Compound & Symmetry & Functional & Atomization energy per atom [eV per atom] \\
\hline
yttrium gallium telluride Y5GaTe4 & R-3m & ML-r²SCAN+rVV10 & 4.90 \\